Approximate values from a learned model for real and hypothetical materials:

ML-r²SCAN shifted to the HSE06 gap run on double perovskite Sr2GdSbO6 finished: maximum theoretical PV efficiency for a 0.5-micrometer-thick absorber (direct absorption only) = 0.0 %
ML-r²SCAN shifted to the HSE06 gap run on Li2TiAg5MoAs2O14 [C2/c, no. 15] finished: maximum theoretical PV efficiency for a 0.5-micrometer-thick absorber (direct absorption only) = 15.9 %
ML-r²SCAN shifted to the HSE06 gap run on Sr3Ca2Si2N6 [C2/c, no. 15] finished: maximum theoretical PV efficiency for a 0.5-micrometer-thick absorber (direct absorption only) = 2.0 %
ML-r²SCAN+rVV10 shifted to the HSE06 gap run on K2TaI2F4 [C2/m, no. 12] finished: maximum theoretical PV efficiency for a 0.5-micrometer-thick absorber (direct absorption only) = 2.4 %